Within ML-r2SCAN+rVV10, CsScTeSe (C2/c) is found to have a hole mass of 0.6 m_e. Cu with Au in solid solution (500 K) was studied in ML-r2SCAN meta-GGA, where its free energy of segregation to grain boundaries equals -0.3 eV. Co6GeMn2Sn (R3m) was studied in ML-DFT (PBEsol), where its bulk modulus equals 204 GPa. a BaPbO3 (001)/BaSnF6 (01-12) heterostructure was studied in ML-r2SCAN+rVV10 with HSE06 band edges, where its valence offset (film less substrate) equals 3.9 eV. The (001) surface plane of CuO3Sc (Pnma) was studied in an ML model of the study of adsorption in HSE06+D4 (starting from r2SCAN+rVV10's structures), where its adsorption energy of CO by HSE06+D4 equals -1.2 eV. An Al(Si) center in Si (Fd-3m) was studied in ML-HSE06 hybrid DFT (remark: further charges may be stable), where its transition level above valence band (0/-1) equals 0.1 eV. Within ML-r2SCAN meta-GGA, GdMgZn2Al (I-4m2) is found to have a predicted band gap of 0.0 eV. amorphous Sn43Zr23Ti22In12 oxide was studied in ML-r2SCAN+rVV10 (remark: a learned potential made the glass), where its formation energy equals -2.6 eV/atom.